orthorhombic CaBi$_2$O$_4$(130) (space group C222$_1$), from the bulk band edges by ML-HSE06 → ionization potential 5.19 eV
single-layer PtSe$_2$/Ag(110) by ML-r2SCAN+rVV10 with HSE06 band edges (remark: this method failed a lab check) → n-type barrier height 0.70 eV
triclinic Cu$_5$Sn$_6$Ta$_6$O$_{29}$(OH) (space group P1) by ML-HSE06 → estimated energy band gap 1.60 eV
tetragonal In$_2$VO$_4$ (space group P4$_1$22) by ML-r2SCAN+U → K$_0$ 159 GPa
monoclinic AgIr(SO$_4$)$_2$ (space group C2/m) by ML-r2SCAN → ε$_∞$ (r2SCAN) 3.53
hexagonal Cd$_2$Ti$_3$O$_8$(20$\bar{2}$3) (space group P6$_3$mc), from the bulk band edges by ML-HSE06 → ionization potential 7.88 eV
amorphous Sb46Si13Ga11Te30 by ML-r2SCAN+rVV10 (remark: a learned potential made the glass) → ρ 5.50 g/cc
Pt alloyed with C (T = 600 K) by ML-r2SCAN → free energy of solute segregation to grain boundaries -0.35 eV
Y2Fe3NiAu4 (space group Cmmm) by ML-r2SCAN → K$_0$ 123 GPa
tetragonal Mg$_2$CdF$_6$(103) (space group I4/mmm) by ML-r2SCAN+rVV10 → ionization potential 8.87 eV
orthorhombic In$_3$FeO$_6$ (space group Pmn2$_1$), oxygen interstitial by ML-r2SCAN with HSE06 band edges (remark: further charges may be stable) → (+1/0) CTL above the VBM 1.03 eV
monolayer h-BN on As(01-12) by ML-r2SCAN+rVV10 with HSE06 band edges (remark: this method failed a lab check) → n-type barrier height 3.27 eV